# Approximate values from a learned model

| formula | symmetry | case | functional | E_vac − E_VBM [eV] |
|---|---|---|---|---|
| CuAuTeO₃ (10-1) | P2₁/m, monoclinic | from the bulk band edges | ML-r²SCAN | 4.8 |
| NbBiO₄ (111) | Fddd, orthorhombic | from the bulk band edges | ML-r²SCAN | 6.0 |
| SnO (011) | Pnma, orthorhombic | from the bulk band edges | ML-HSE06 | 5.2 |
| Ga3AlP4 | P-43m | (210) surface, from the bulk band edges | ML-r2SCAN+rVV10 | 5.4 |
| Ag₂GeS₃ (010) | Cmc2₁, orthorhombic | from the bulk band edges | ML-HSE06 | 6.3 |
| Cs₂HfW₃O₁₂ (10-14) | R-3m, rhombohedral | from the bulk band edges | ML-r²SCAN | 7.1 |
| Ba₂GeS₄ (010) | P2₁/m, monoclinic | from the bulk band edges | ML-HSE06 | 6.4 |
| Au2Pd(SO4)2 | P-1 | (010) surface, from the bulk band edges | ML-r²SCAN | 6.9 |
| KFeAs (001) | P4/nmm, tetragonal | from the bulk band edges | ML-HSE06 | 2.1 |
| Ca₇Cu₈NiO₁₆ (101) | Fmm2, orthorhombic | from the bulk band edges | ML-HSE06 | 5.1 |
| CsRbVSe₃ (10-1) | C2/m, monoclinic | from the bulk band edges | ML-r2SCAN+rVV10 | 3.8 |
| sinhalite (MgAlO(BO₃)) | - | (101) facet, from the bulk band edges | ML-HSE06 | 7.8 |
| CsNaVF₆ (314) | I4/mmm, tetragonal | from the bulk band edges | ML-r2SCAN+U | 6.2 |
| Pd(SO₃)₂ (001) | P2₁/c, monoclinic | from the bulk band edges | ML-HSE06 | 8.5 |
| LaAlTeO6 | P42nm | (110) surface, from the bulk band edges | ML-HSE06 | 7.8 |
| LiAlSnSiN4 | I-4 | (100) surface, from the bulk band edges | ML-HSE06 | 7.0 |